crystal  space group  system  theory  remark  result
Mg5Te4S  Imm2  Co on Mg's site  ML-DD-RSH-CAM  further charges may be stable  transition level above valence band (0/-1) 2.75 eV
Ir in Pt at 550 K  -  -  ML-r2SCAN meta-GGA  -  free energy of segregation to grain boundaries 0.04 eV
interface of β-Al₀.₂₅In₀.₅Ga₁.₂₅O₃ with β-Ga₁.₇₅Al₀.₂₅O₃ (substrate: β-Ga₂O₃(2̄01))  -  -  an ML model of a dielectric-dependent hybrid+SOC  this method failed a lab check  hole barrier from the first layer into the second 0.38 eV
Ag  Fm-3m  dilute As solute  ML-r2SCAN meta-GGA  -  heat of solution from its element 0.39 eV
LiAg₃O₂  Ibam  at 300 K  ML-r2SCAN meta-GGA  -  isotopically pure lattice thermal conductivity 2.52 W/(m K)
K₄OBrCl  Cmcm  -  ML-HSE06 hybrid DFT  -  static dielectric constant 9.4
TmCuS₂  Pnma  copper-site manganese (Mn_Cu), in the growth that favours it most  ML-r2SCAN with HSE06 band edges  further charges may be stable  formation energy with Fermi level in mid gap 0.73 eV
GaAlSbAs (0001)  R3m  -  ML-r2SCAN+rVV10  -  ionization energy 4.99 eV